Approximate values: calculated results with some random noise added.

Modelling the interface of Ge on Si(001) with approximate HSE, one finds that the valence band discontinuity ΔEv (positive if higher in Ge) is 0.81 eV.
With the approximate HSE functional, the binding energy of the complex (positive = bound) for neutral defects for a F dopant on an O site next to a Li dopant on a Zn site in monoclinic InGaZnO4 (IGZO) (P2/m, ordered alloy phase) works out to about 3.5 eV.
With approximate HSE, the migration energy in the (0 0 1) plane for In migration by the interstitial mechanism in AlN (P63mc, wurtzite, charge +3) (remark: r2SCAN's barrier changed by +0.38 eV from the smaller supercell to the larger, so it may not be converged in the cell's size; In r2SCAN a form with the displaced host atom further from the guest, or the host further rearranged, lies up to 0.3 eV below the lowest compact form) is about 1.9 eV.
For substitutional B on Si site 7 (4 Ti, 2 Ge and 2 Si neighbors) in the amorphous Ti0.33(Si,Ge)0.67 contact layer on Si0.5Ge0.5 (sample 4), we find the approximate r2SCAN (VASP, relaxed) ΦBn shift to be about -0.04 eV.
Entry for a vacant Al site next to a H interstitial defect in rhombohedral lanthanum aluminate (R-3c): approximate HSE binding energy of the complex (positive = bound) for Va_Al³⁻ + H_i⁺ ⇌ (Va_Al-H_i)²⁻ = 2.16 eV.
Q: What is the approximate r2SCAN+rVV10 with HSE06 band edges conduction band discontinuity ΔEc (positive if higher in PtSeTe) for a vertical PtSeTe/PdSe2 heterostructure of monolayers? A: about -0.70 eV.
Entry for a vertical Mo0.25W0.75Te2/MoSeS heterostructure of monolayers: approximate r2SCAN+rVV10 with HSE06 band edges conduction band discontinuity ΔEc (positive if higher in Mo0.25W0.75Te2) = 0.61 eV.
Question: For Tl_Ge or Tl_Si at the Si0.5Ge0.5/Si(111) interface (1.95×10¹⁴ cm⁻²) (remark: the alloy is an ordered stand-in), what is the energy change on moving the impurity from bulk silicon to the interface in approximate HSE? Answer: about -0.30 eV.
The short answer is that the approximate r2SCAN+rVV10 work per unit area to separate the interface into two free surfaces for ThNiSn(100) with a TeO2(101) overlayer is about 2.2 J/m².
